# Approximate values from a learned model for real and hypothetical materials (not first-principles results)

Calculations on PbSiO₃(010) surface (C2/c, monoclinic) (from the bulk band edges) with ML-r2SCAN+U yield a VBM depth below vacuum of 6.1 eV.
Calculations on CaSnO₂S(110) surface (P4mm, tetragonal) (from the bulk band edges) with ML-DFT (r2SCAN) yield a VBM depth below vacuum of 7.1 eV.
Calculations on AgTl(PO₄)₂(001) surface (C2/m, monoclinic) (from the bulk band edges) with ML-DFT (r2SCAN) yield a VBM depth below vacuum of 7.0 eV.
Calculations on ScAlCO(101̄0) surface (P6₃mc, hexagonal) (from the bulk band edges) with ML-hybrid DFT (HSE06) yield a VBM depth below vacuum of 4.4 eV.
Calculations on Te₈H₁₁NO₇(101̄) surface (P1̄, triclinic) (from the bulk band edges) with ML-r2SCAN+rVV10 yield a VBM depth below vacuum of 5.1 eV.
With ML-hybrid DFT (HSE06), we obtain for the (001) surface of CaGa2(P2O7)2 (P-1) (from the bulk band edges) a VBM depth below vacuum of 8.7 eV.
With ML-r2SCAN+U, we obtain for the (010) surface of Mg3NiO4 (Pmmn) (from the bulk band edges) a VBM depth below vacuum of 4.8 eV.
With ML-hybrid DFT (HSE06), we obtain for BiCsTi₂O₆(010) surface (C2/c, monoclinic) (from the bulk band edges) a VBM depth below vacuum of 6.1 eV.
With ML-r2SCAN+U, we obtain for the (210) surface of Zn2Ni3Mo4O13 (Pmn21) (from the bulk band edges) a VBM depth below vacuum of 5.6 eV.
With ML-r2SCAN+rVV10, we obtain for Ca₂ZrTe₄(011) surface (Pbam, orthorhombic) (from the bulk band edges) a VBM depth below vacuum of 4.7 eV.
With ML-DFT (r2SCAN), we obtain for Lu₂ZnSe₄(211) surface (Fd3̄m, cubic) (from the bulk band edges) a VBM depth below vacuum of 5.6 eV.
With ML-hybrid DFT (HSE06), we obtain for Rb₃GeF₇(100) surface (P4/mbm, tetragonal) (from the bulk band edges) a VBM depth below vacuum of 7.2 eV.
Calculations on MnF₂(110) surface (P4₂/mnm, tetragonal) (from the bulk band edges) with ML-DFT (r2SCAN) yield a VBM depth below vacuum of 6.7 eV.
With ML-hybrid DFT (HSE06), we obtain for Mg₅Se₄O(010) surface (Immm, orthorhombic) (from the bulk band edges) a VBM depth below vacuum of 5.4 eV.
Calculations on NaZnP(103) surface (P4/nmm, tetragonal) (from the bulk band edges) with ML-hybrid DFT (HSE06) yield a VBM depth below vacuum of 4.0 eV.
With ML-DFT (r2SCAN), we obtain for FeP₂(010) surface (P2₁/c, monoclinic) (from the bulk band edges) a VBM depth below vacuum of 5.8 eV.
Calculations on Pb₂(C₂O₄)(HPO₃)₂·4H₂O(010) surface (P1̄, triclinic) (from the bulk band edges) with ML-hybrid DFT (HSE06) yield a VBM depth below vacuum of 7.5 eV.
With ML-DFT (r2SCAN), we obtain for CaLu₂P₂O₇(101̄4) surface (R32, rhombohedral) (from the bulk band edges) a VBM depth below vacuum of 5.4 eV.
Calculations on the (150) surface of Be4Al2O7 (C2221) (from the bulk band edges) with ML-hybrid DFT (HSE06) yield a VBM depth below vacuum of 8.6 eV.
With ML-DFT (r2SCAN), we obtain for Be₃N₂(010) surface (Cmc2₁, orthorhombic) (from the bulk band edges) a VBM depth below vacuum of 5.4 eV.
With ML-DFT (r2SCAN), we obtain for TiV(PO₄)₃(0001) surface (R3̄, rhombohedral) (from the bulk band edges) a VBM depth below vacuum of 9.1 eV.
With ML-r2SCAN+U, we obtain for MnNb₄O₁₂(111̄) surface (P1, triclinic) (from the bulk band edges) a VBM depth below vacuum of 8.3 eV.
With ML-hybrid DFT (HSE06), we obtain for Tl₂Sr(CO₃)₂(0001) surface (R3̄m, rhombohedral) (from the bulk band edges) a VBM depth below vacuum of 6.0 eV.
Calculations on the (0001) surface of ZnIrF6 (R-3) (from the bulk band edges) with ML-DFT (r2SCAN) yield a VBM depth below vacuum of 8.2 eV.
With ML-hybrid DFT (HSE06), we obtain for MgBeSn₂As₄(310) surface (I4̄, tetragonal) (from the bulk band edges) a VBM depth below vacuum of 5.3 eV.
Calculations on Tm₃InS₆(101) surface (Pnnm, orthorhombic) (from the bulk band edges) with ML-DFT (r2SCAN) (remark: 4f levels left out) yield a VBM depth below vacuum of 6.3 eV.
Calculations on Hf₂₄Si₇CO₆₄(001) surface (P4̄2m, tetragonal) (from the bulk band edges) with ML-DFT (r2SCAN) yield a VBM depth below vacuum of 7.9 eV.
With ML-hybrid DFT (HSE06), we obtain for the (210) surface of TiTaVO7 (P213) (from the bulk band edges) a VBM depth below vacuum of 9.6 eV.
With ML-DFT (r2SCAN), we obtain for the (01-12) surface of GdAuTe2 (P3m1) (from the bulk band edges) a VBM depth below vacuum of 4.8 eV.
Calculations on RaAs₂O₆(110) surface (C2/c, monoclinic) (from the bulk band edges) with ML-hybrid DFT (HSE06) yield a VBM depth below vacuum of 7.1 eV.
With ML-r2SCAN+rVV10, we obtain for TlAgNpS₃(001) surface (Cmcm, orthorhombic) (from the bulk band edges) a VBM depth below vacuum of 5.2 eV.
Calculations on ordered Mg₀.₂₅Cd₀.₇₅S(100) surface (P4̄3m, cubic) (from the bulk band edges) with ML-hybrid DFT (HSE06) yield a VBM depth below vacuum of 6.4 eV.